Approximate values from a learned model (not simulated directly).

We ran ML-r2SCAN on the GeO₂ (212) surface (space group P4₂/nmc, #137) (from the bulk band edges) and found that its ionization potential is 8.67 eV.
When Mg₆AgIn₃ (space group P4/mmm, #123) is calculated with ML-r2SCAN+rVV10, the bulk modulus is 48.8 GPa.
When the (021) surface of Pd2GaSn3 (space group Pcca) is calculated with ML-r2SCAN, the surface energy is 0.72 J/m².
When the PbSnO₄ (121) surface (space group P2/c, #13) is calculated with ML-r2SCAN+rVV10, the ionization potential is 7.33 eV.
When InGaAs₂(001) contacted by CaGe₂ is calculated with ML-r2SCAN, the interface energy is -0.40 J/m².
We ran ML-r2SCAN on CaIr₃B₂ (space group P6/mmm, #191) and found that its estimated band gap is 0.00 eV.
When LaScO₃(010) covered by Sb(0001) is calculated with ML-r2SCAN+rVV10 with HSE06 band edges, the electron barrier is 2.94 eV.
We ran ML-r2SCAN on HfCu3Zn (space group P21/m) and found that its plasma frequency is 4.02 eV.
When Mg₄In₇Al (space group P3̄m1, #164) is calculated with ML-r2SCAN, the plasma frequency is 7.49 eV.
We ran ML-r2SCAN+U, with HSE06's ε∞ on xenotime-type GdAsO₄ and found that its static dielectric constant is 9.6.
When amorphous tungsten-germanium-silicon-antimony (23 at.% W, 28 at.% Ge, 20 at.% Si and 29 at.% Sb) is calculated with ML-r2SCAN+rVV10 (remark: a learned potential made the glass), the density is 7.79 g/cm³.
When the (011) surface of Au2ZnCrS4 (space group Pc) is calculated with an ML model of the study of adsorption in HSE06 (starting from r2SCAN's structures), the adsorption energy of H by HSE06 is -0.19 eV.
We ran ML-HSE06+SOC on the InAsSb (Sb fraction 0.0625)–Hg₀.₁₈₇₅Cd₀.₁₂₅Mg₀.₆₈₇₅Se heterointerface (substrate: InAs(001)) (remark: this method failed a lab check) and found that its electron barrier from the first layer into the second is 0.71 eV.
We ran an ML model of a dielectric-dependent hybrid+SOC on the β-AlIn₀.₅Ga₀.₅O₃–β-(Al₀.₇₅In₀.₂₅)₂O₃ heterointerface (substrate: β-Al₀.₅Ga₁.₅O₃(010)) (remark: this method failed a lab check) and found that its hole barrier from the first layer into the second is 0.21 eV.
We ran ML-r2SCAN with hybrid band edges on an a-Al₀.₅Pr₀.₅O₁.₂₉N₀.₁₄/GaN stack (remark: a learned potential made the glass; this method failed a lab check; 4f levels left out) and found that its electron barrier is 1.79 eV.
We ran ML-r2SCAN on a neutral O vacancy in Sr4Ga6O13 (space group I-43m) (O-rich) and found that its formation energy is 4.01 eV.